BaPdSn6 (space group Cmcm); ML-DFT (r2SCAN); electronic DOS at the Fermi energy: 0.422 per eV per atom
orthorhombic BiY2Rh5 (space group Pbam, No. 55); ML-DFT (r2SCAN); electronic DOS at the Fermi energy: 0.703 per eV per atom
monoclinic CBi2 (space group P2/m, No. 10); ML-DFT (r2SCAN); electronic DOS at the Fermi energy: 0.214 per eV per atom
rhombohedral Y3Cu2Ni12Rh3 (space group R3m, No. 160); ML-DFT (r2SCAN); electronic DOS at the Fermi energy: 0.85 per eV per atom